Predictions of a model fitted to DFT

Formula & Symmetry & Case & Method & Remark & Result \\
\hline
Sr$_5$Hf$_4$S$_{13}$ & I4/mmm & - & ML-r2SCAN and r2SCAN+rVV10 & - & static permittivity 53.3 \\
MgRuP & P$\bar{6}$2m & - & ML-DFT (r2SCAN) & - & predicted band gap 0.00 eV \\
double perovskite LiLa$_2$RuO$_6$ & - & T = 300 K & ML-DFT (r2SCAN) & - & isotopically pure lattice thermal conductivity 3.11 W/(m K) \\
LuV3O9 & P21/m & V vacancy & ML-r2SCAN with HSE06 band edges & further charges may be stable & transition level above valence band (+1/0) 1.38 eV \\
Al$_{0.75}$In$_{0.25}$As–Al$_{0.6875}$Ga$_{0.3125}$As$_{0.875}$P$_{0.125}$ heterointerface, (001) orientation, at the in-plane lattice constant of GaSb & - & - & ML-HSE06 + SOC & this method failed a lab check & electron barrier from the first layer into the second -0.15 eV \\
Nd$_3$BeCrSe$_7$ & P6$_3$ & (10$\bar{1}$0) surface, from the bulk band edges & ML-DFT (r2SCAN) & 4f levels left out & ionization potential 4.28 eV \\
a-SiO$_2$/(Cs,Sn)O$_x$/a-HfO$_2$ (Cs:Sn = 75:25 in the interlayer) & - & - & ML-DFT (r2SCAN) & a learned potential made the glass; this method failed a lab check; the HfO2 is largely crystalline & threshold shift -1.749 V \\
Y$_2$Zr$_3$Sn$_6$Sb$_2$Se$_{18}$ & Pbam & - & ML-PBEsol+U & without LO-TO splitting & top optical phonon 243 cm⁻¹ \\
amorphous Zn47In40Al13 oxide & - & - & ML-r2SCAN+rVV10 & a learned potential made the glass & Young's modulus 103 GPa \\
ZrSnO$_4$ & I4$_1$/a & (100) surface, from the bulk band edges & ML-hybrid DFT (HSE06) & - & ionization potential 8.61 eV \\
Cu$_2$ZnSiTeS$_3$ & Cm & oxygen replacing tellurium, optimal growth conditions for forming the defect & ML-r2SCAN with HSE06 band edges & further charges may be stable & formation energy with Fermi level in mid gap 1.55 eV \\
CdS–InP$_{0.6875}$As$_{0.3125}$ heterointerface, (001) orientation, at the in-plane lattice constant of In$_{0.375}$Al$_{0.625}$As & - & - & ML-HSE06 + SOC & this method failed a lab check & electron barrier from the first layer into the second 0.11 eV \\
amorphous Hf$_{15.2}$Ti$_{7.6}$La$_{7.3}$Sn$_{4.5}$O$_{65.5}$ & - & - & ML-DFT (r2SCAN) & a learned potential made the glass & static dielectric constant 20.9 \\
PtCOCl$_2$ & P4$_2$/m & - & ML-DFT (r2SCAN) & - & hole mass 2.65 m_e \\
Hf2MoIr & Fm-3m & (311) surface & an ML model of the study of adsorption in HSE06+D4 (starting from r2SCAN's structures) & - & adsorption energy of H by HSE06+D4 -1.27 eV \\
amorphous GaAsTeSe (atomic ratio Ga:As:Te:Se = 6:10:69:15) & - & - & ML-r2SCAN+D3 & a learned potential made the glass & predicted gap without tail states 0.95 eV \\